Surrogate-model predictions

Compound  Space group  System  Functional  Pair binding energy (C_Hf(-4) + Si_Hf(-2) → C_Hf–Si_Hf(-6)) [eV]
monoclinic HfO2  P21/c  C on Hf's site next to Si on Hf's site  ML-estimated HSE06  -0.07